Machine-learning estimates, not calculations

estimated r2SCAN+rVV10 gives Pm-3m HoHg(110) on R-3m RbTbSe2(10-14) (remark: this method failed a lab check: work of separation) a W_sep of 1 J m⁻².

estimated r2SCAN+rVV10 gives P-4m2 AlInP2(001) [zincblende (100)] on Fm-3m K2Te(110) a W_sep of 0.8 J m⁻².

estimated r2SCAN+rVV10 predicts that β-DyH2(110)/A15 trichromium silicide (110) has a W_sep of 3.1 J m⁻².

estimated r2SCAN+rVV10 predicts that the calcium(001)–PdCoO2(01−12) interface (remark: this method has passed no lab check, and failed one on pairs that react) has a W_sep of 2.5 J m⁻².

estimated r2SCAN+rVV10 predicts that face-centered cubic rhodium(100)/orthorhombic calcium stannate (100) (remark: this method failed a lab check: work of separation) has a W_sep of 2.5 J m⁻².

estimated r2SCAN+rVV10 predicts that Ba(110) on Zr-ended Zr2SnC(0001) (211 MAX structure) (remark: this method has passed no lab check, and failed one on pairs that react) has a W_sep of 1.6 J m⁻².

estimated r2SCAN+rVV10 predicts that cubic rhodium silicide (110)/α-Tl(10-10) has a W_sep of 1.3 J m⁻².

estimated r2SCAN+rVV10 predicts that monoclinic zirconium tritelluride (001)/B1 magnesium oxide (100) (remark: this method failed a lab check: work of separation) has a W_sep of 0.4 J m⁻².

estimated r2SCAN+rVV10 gives tetragonal dicobalt boride (101)/B2 SmRh(100) a W_sep of 4.1 J m⁻².

estimated r2SCAN+rVV10 predicts that body-centered cubic niobium(100)/tetragonal tantalum arsenide (101) has a W_sep of 4.1 J m⁻².

estimated r2SCAN+rVV10 predicts that Pm-3m ScRh3(111) on Pm-3m TiIr3(111) has a W_sep of 5.4 J m⁻².

estimated r2SCAN+rVV10 predicts that hexagonal titanium(0001)/monoclinic hafnium trisulfide (001) (remark: this method failed a lab check: work of separation) has a W_sep of 3.6 J m⁻².